Estimated by a model fitted to DFT

{"compound": "monoclinic HfO2", "system": "nearest-neighbor pair of an extra, interstitial K atom and As at an O site", "method": "ML-estimated HSE06", "remark": "shallow levels aren't counted", "CBM-referenced depth of ε(+4/+2) [eV]": 3.78}
{"compound": "zircon-type ZrSiO4", "system": "Ba on the Si site next to Si in place of one Zr atom", "method": "ML-predicted HSE06", "remark": "shallow levels aren't counted", "charge transition level (0/-1) below the conduction band minimum [eV]": 4.14}
{"compound": "α-Al2O3", "space_group": "R-3c", "system": "interstitial Mn atom adjacent to Mg substituting for Al", "method": "estimated HSE06", "remark": "shallow levels aren't counted", "transition level below conduction band (0/-1) [eV]": 2.22}
{"compound": "quartz (SiO2)", "space_group": "P3221", "system": "Li_Si-Zn_Si pair", "method": "ML-predicted HSE06", "remark": "shallow levels aren't counted", "ε(+1/0) measured down from the conduction band edge [eV]": 6.7}